# ML estimates for materials that may not exist

Formula & Symmetry & Method & Distance to the next valence band [eV] \\
\hline
CaTi3Zn4Te3PtO24 & P-1 & ML-DFT (r2SCAN) & 0.067 \\
Te7PtSe16 & C2/m & ML-r2SCAN+rVV10 & 0.099 \\
Na2AgSbCl6 & R3 & ML-r2SCAN+rVV10 & 0.682 \\
Fr2PdCl5 & P4/mmm & ML-r2SCAN+rVV10 & 1.244 \\
Cs6Rb3S2Br3O & Pnma & ML-r2SCAN+rVV10 & 0.000 \\
Cs2TlAsI6Cl9 & R-3m & ML-r2SCAN+rVV10 & 0.069 \\
C13H9Fe2NO6S & P-1 & ML-r2SCAN+rVV10 & 0.003 \\
MgY4S7 & Cm & ML-DFT (r2SCAN) & 0.358 \\
sodium bismuth tungstate (NaBiW2O8) & P21 & ML-DFT (r2SCAN) & 0.296 \\
rubidium niobate (RbNbO3) & Pm-3m & ML-DFT (r2SCAN) & 0.000 \\
C13H9NO & P-1 & ML-r2SCAN+rVV10 & 0.084 \\
BaSr2Th3Sc6N12 & Fmm2 & ML-DFT (r2SCAN) & 0.010 \\
Cs5NbS4Br2 & Amm2 & ML-r2SCAN+rVV10 & 0.004 \\
BaCdSnAs2 & I4mm & ML-r2SCAN+rVV10 & 0.821 \\
Al2Ni2O5 & P21 & ML-r2SCAN+U & 0.004 \\
Bi2HfSe5 & Pnma & ML-DFT (r2SCAN) & 0.012 \\
ordered CaTe0.5S0.5 & R-3m & ML-r2SCAN+rVV10 & 0.002 \\
AgGaSeS & Cc & ML-r2SCAN+rVV10 & 0.255 \\
C12H12Dy2Ta2O16 & P-1 & ML-r2SCAN+rVV10 & 0.045 \\
CsKCdH4 & Cmcm & ML-DFT (r2SCAN) & 0.225 \\
ordered In0.5Ga0.5F3 & P-31c & ML-DFT (r2SCAN) & 0.000 \\
NaLiCaBr4 & Imma & ML-r2SCAN+rVV10 & 0.002 \\
BaSc2TiIn2C3N10 & P-1 & ML-DFT (r2SCAN) & 0.204 \\
C28H18V4O2 & P-1 & ML-r2SCAN+rVV10 & 0.056 \\